Neural-network predictions for known or invented materials

Calculations on H at an interstitial site (H_i) in ordered CuSiAsSe0.25S0.75 [Pm] with an ML model of the study of a defect (r²SCAN, against HSE06's band edges) (remark: further charges may be stable) yield a defect's formation energy in mid-gap, under the growth that favours it of 1.5 eV.
With ML-r²SCAN, we obtain for crystalline W3ScN4 on amorphous Al2O3 with 7 O/nm² between them (remark: a learned potential made the glass; this method failed a lab check) an effective work function of 5.4 eV.